Estimated by a model fitted to DFT

monoclinic HfO2 in P21/c, Hf_O-Li_Hf pair
functional: ML-predicted HSE06
remark: shallow levels aren't counted
+3/+1 thermodynamic level (from VBM): 2.58 eV

θ-Al2O3, Cu_i defect and Ni at an interstitial site side by side
functional: ML-estimated HSE06
remark: shallow levels aren't counted
position of the +2/+1 level above the VBM: 3.05 eV